Machine-learning estimates for known or invented materials

Ag2O9Ti4 in P-3c1; ML-r2SCAN; effective mass of a hole (m*h) 4 m_0